Surrogate-model predictions for known or invented materials (not first-principles results).

| Crystal | Theory | Remark | EWF [eV] |
|---|---|---|---|
| a-HfO₂/Ta₃Ti interface, with 7 interfacial O atoms per nm² | ML-r2SCAN meta-GGA | a learned potential made the glass; this method failed a lab check | 3.82 |
| a-SiO₂/crystalline Al₃W interface | ML-r2SCAN meta-GGA | a learned potential made the glass; this method failed a lab check | 3.97 |
| a-Al₂O₃/Hf₃Sb interface, with 4.5 interfacial O atoms per nm² | ML-r2SCAN meta-GGA | a learned potential made the glass; this method failed a lab check | 3.73 |
| a-SiO₂/Pt₃Os interface | ML-r2SCAN meta-GGA | a learned potential made the glass; this method failed a lab check | 5.01 |
| a-HfSiO₄/SbTi interface | ML-r2SCAN meta-GGA | a learned potential made the glass; this method failed a lab check | 4.33 |
| a-ZrO₂/largely disordered Tc₃Pb interface | ML-r2SCAN meta-GGA | a learned potential made the glass; this method failed a lab check | 4.24 |
| a-SiO₂/largely disordered NiHf interface | ML-r2SCAN meta-GGA | a learned potential made the glass; this method failed a lab check | 3.63 |
| a-HfO₂/crystalline Zr₃NC₄ interface, with 4.5 interfacial O atoms per nm² | ML-r2SCAN meta-GGA | a learned potential made the glass; this method failed a lab check | 3.72 |
| a-HfO₂/IrRe interface | ML-r2SCAN meta-GGA | a learned potential made the glass; this method failed a lab check | 4.47 |
| a-SiO₂/Zr₃Mg interface | ML-r2SCAN meta-GGA | a learned potential made the glass; this method failed a lab check | 3.41 |
| crystalline Zr3SnN4 on amorphous ZrO2 | ML-r2SCAN meta-GGA | a learned potential made the glass; this method failed a lab check | 3.76 |
| Pd3Ir on amorphous HfSiO4 | ML-r2SCAN meta-GGA | a learned potential made the glass; this method failed a lab check | 4.99 |
| a-ZrO₂/crystalline TaTc interface | ML-r2SCAN meta-GGA | a learned potential made the glass; this method failed a lab check | 3.88 |
| a-ZrO₂/CoFe interface | ML-r2SCAN meta-GGA | a learned potential made the glass; this method failed a lab check | 4.31 |
| largely disordered RhPd on amorphous HfSiO4 with 7 O/nm² between them | ML-r2SCAN meta-GGA | a learned potential made the glass; this method failed a lab check | 6.36 |
| largely disordered Zr3Pt on amorphous ZrO2 | ML-r2SCAN meta-GGA | a learned potential made the glass; this method failed a lab check | 3.62 |
| a-HfSiO₄/largely disordered Ir interface, with 4.5 interfacial O atoms per nm² | ML-r2SCAN meta-GGA | a learned potential made the glass; this method failed a lab check | 5.97 |
| a-HfO₂/crystalline NiTc interface | ML-r2SCAN meta-GGA | a learned potential made the glass; this method failed a lab check | 4.42 |
| a-SiO₂/CoTc interface | ML-r2SCAN meta-GGA | a learned potential made the glass; this method failed a lab check | 4.28 |
| Au3Ti on amorphous HfO2 with 4.5 O/nm² between them | ML-r2SCAN meta-GGA | a learned potential made the glass; this method failed a lab check | 4.67 |
| a-HfO₂/Ni₃Ru interface | ML-r2SCAN meta-GGA | a learned potential made the glass; this method failed a lab check | 4.33 |
| a-Al₂O₃/crystalline Zr₃TaC₄ interface, with 2 interfacial O atoms per nm² | ML-r2SCAN meta-GGA | a learned potential made the glass; this method failed a lab check | 4.20 |
| a-Al₂O₃/crystalline Nb₃MoC₄ interface | ML-r2SCAN meta-GGA | a learned potential made the glass; this method failed a lab check | 4.10 |
| a-HfO₂/W₃Re interface | ML-r2SCAN meta-GGA | a learned potential made the glass; this method failed a lab check | 3.90 |
| a-HfO₂/MoZr interface, with 2 interfacial O atoms per nm² | ML-r2SCAN meta-GGA | a learned potential made the glass; this method failed a lab check | 3.67 |
| CaY on amorphous SiO2 | ML-r2SCAN meta-GGA | a learned potential made the glass; this method failed a lab check | 2.99 |
| a-ZrO₂/crystalline W₃Pt interface, with 2 interfacial O atoms per nm² | ML-r2SCAN meta-GGA | a learned potential made the glass; this method failed a lab check | 4.24 |
| a-ZrO₂/crystalline Ti interface, with 2 interfacial O atoms per nm² | ML-r2SCAN meta-GGA | a learned potential made the glass; this method failed a lab check | 3.52 |
| a-ZrO₂/BaZr interface | ML-r2SCAN meta-GGA | a learned potential made the glass; this method failed a lab check | 3.56 |
| TcSi3 on amorphous HfSiO4 | ML-r2SCAN meta-GGA | a learned potential made the glass; this method failed a lab check | 4.35 |
| a-Al₂O₃/Ni₃Hf interface | ML-r2SCAN meta-GGA | a learned potential made the glass; this method failed a lab check | 4.10 |
| Mn on amorphous Al2O3 with 7 O/nm² between them | ML-r2SCAN meta-GGA | a learned potential made the glass; this method failed a lab check | 5.24 |